Machine-learning estimates, not calculations

At the surrogate HSE06 level, an extra C atom between lattice sites in the first coordination shell of the As-on-Hf substitution in m-HfO2 shows an energy released by the reaction As_Hf(-1) + C_i(0) → As_Hf–C_i(-1) of 1.99 eV.